Estimates, from a fitted model

# ML-estimated room-temperature thermal conductivity [W/(m K)]
praseodymium dititanate: 1.8
Sr₃Zn₇GeAs₈: 1.6
RuWO₄: 7.3
Ca₄ScAsO₈ (No. 65): 2.6
CsYF4: 1.9
CuSbSeCl₂: 0.9
Mn₀.₇₄Cr₀.₂₆S: 2.5
LiAl₀.₂₉Lu₀.₇₁F₄: 2.9
Tc1.99Cl0.01O7 (Pbca): 3.4
Ir₀.₆₇S₁.₈₈Te₀.₁₂: 6.9
Li₄PrEr₃F₁₆: 3.3
Rb₂HfSc₂Se₄S₆: 1.2
Tl8ReS6: 0.51
GdSbON₂: 4.6
SrGeIn2Se6: 0.59
In₄Sr₃P₆O₂₄: 2.6
Zn₁₀SiP₈: 3.3
MgBe₂SbAs: 6.5
BaKF3: 2.4
Ge₂TeAl₄O₁₃: 12
Cd₀.₄₃Sr₀.₅₇F₂: 2.1
Mn₃Ge₂Se₆: 2.7
BrO3V: 2.1
CuGe: 53
Sr₂TaNO₃: 2.8
germanium carbide: 536
Cs₂LiBiBr₆: 0.27
OsNiSb₆: 3.2
SiMn₂Ga₂Pb₃S₁₃: 0.9
Ba4Sm2TiS9: 0.70
GaNi₈P₅: 6.6
Cu3NbSe0.91S3.09: 3.0